Surrogate-model predictions

Crystal  Method  Remark  Work of separation (WoS) [J/m^2]
face-centered cubic gold(110)/orthorhombic titanium monosilicide (110)  estimated r2SCAN+rVV10  -  2.81
cubic titanium cobalt antimonide (110)/hexagonal InGaO<sub>3</sub>(11-20)  estimated r2SCAN+rVV10  -  2.28
hexagonal close-packed osmium(0001)/cubic germanium telluride (111)  estimated r2SCAN+rVV10  this method failed a lab check: work of separation  1.92
P63/m Nb3S4(11-20) on Fm-3m LaTe(100)  estimated r2SCAN+rVV10  -  1.18